{"compound": "LiMgScTeO6", "space_group": "R3, #146", "system": "(10-11) face", "method": "ML-r²SCAN", "surface energy [J/m²]": 1.4}
{"compound": "AgZn2GaS4", "space_group": "I-42m", "system": "Ga on Zn's site", "method": "ML-HSE", "remark": "further charges may be stable", "transition level above valence band (+1/0) [eV]": 2.7}
{"compound": "Sr3AgZn3", "space_group": "Imm2", "method": "ML-r2SCAN+rVV10", "energy of formation [eV per atom]": -0.2}
{"compound": "Ag(001) on MgF2(100) (rutile structure)", "method": "ML-r2SCAN+rVV10", "remark": "this method failed a lab check", "work of separation [J/m²]": 0.3}